ML-DFT (r2SCAN) gives Mn3Rh (space group P4/mmm, tetragonal) a shear modulus of 70 GPa.